Predictions of a model fitted to DFT (not first-principles results).

bilayer LuOI
functional: ML-r2SCAN+rVV10
remark: this method failed a lab check
work of adhesion: 0.265 J/m²

bilayer Ta2Pd3Se5
functional: ML-r2SCAN+rVV10
remark: this method failed a lab check
work of adhesion: 0.363 J/m²

bilayer VAgGa2Se6
functional: ML-r2SCAN+rVV10
remark: this method failed a lab check
work of adhesion: 0.292 J/m²

bilayer AgTlP2Te6
functional: ML-r2SCAN+rVV10
remark: this method failed a lab check
work of adhesion: 0.311 J/m²

bilayer GeSeTe
functional: ML-r2SCAN+rVV10
remark: this method failed a lab check
work of adhesion: 0.286 J/m²

bilayer SnTiSe4
functional: ML-r2SCAN+rVV10
remark: this method failed a lab check
work of adhesion: 0.305 J/m²

bilayer Mg(OH)2
functional: ML-r2SCAN+rVV10
remark: this method failed a lab check
work of adhesion: 0.553 J/m²

bilayer Cr3Te4
functional: ML-r2SCAN+rVV10
remark: this method failed a lab check
work of adhesion: 0.390 J/m²

bilayer Mn2NiSe4
functional: ML-r2SCAN+rVV10
remark: this method failed a lab check
work of adhesion: 0.471 J/m²

BL ZnBr2 (SG #166)
functional: ML-r2SCAN+rVV10
remark: this method failed a lab check
work of adhesion: 0.189 J/m²

bilayer CuC3NH4I
functional: ML-r2SCAN+rVV10
remark: this method failed a lab check
work of adhesion: 0.224 J/m²

bilayer In2Se5
functional: ML-r2SCAN+rVV10
remark: this method failed a lab check
work of adhesion: 0.317 J/m²

bilayer SiAs
functional: ML-r2SCAN+rVV10
remark: this method failed a lab check
work of adhesion: 0.257 J/m²

bilayer Tl2Ge5
functional: ML-r2SCAN+rVV10
remark: this method failed a lab check
work of adhesion: 0.387 J/m²

bilayer AcSe3
functional: ML-r2SCAN+rVV10
remark: this method failed a lab check
work of adhesion: 0.324 J/m²

bilayer GePtNb5
functional: ML-r2SCAN+rVV10
remark: this method failed a lab check
work of adhesion: 0.400 J/m²

bilayer GeS
functional: ML-r2SCAN+rVV10
remark: this method failed a lab check
work of adhesion: 0.461 J/m²

bilayer HgCl2
functional: ML-r2SCAN+rVV10
remark: this method failed a lab check
work of adhesion: 0.275 J/m²

bilayer Pb2Ga2S5
functional: ML-r2SCAN+rVV10
remark: this method failed a lab check
work of adhesion: 0.354 J/m²

bilayer TiNBr
functional: ML-r2SCAN+rVV10
remark: this method failed a lab check
work of adhesion: 0.245 J/m²

bilayer GaScH3F3
functional: ML-r2SCAN+rVV10
remark: this method failed a lab check
work of adhesion: 0.382 J/m²

bilayer YTe2S
functional: ML-r2SCAN+rVV10
remark: this method failed a lab check
work of adhesion: 0.390 J/m²

bilayer ThNBr
functional: ML-r2SCAN+rVV10
remark: this method failed a lab check
work of adhesion: 0.368 J/m²